Predictions of a model fitted to DFT for real and hypothetical materials (not calculations)

Crystal & Theory & Remark & Work of separation [J/m²] \\
\hline
B1 MgO (100)/monoclinic MoO2 (100), fit 3 & ML-r2SCAN+rVV10 & this method failed a lab check & 1.11 \\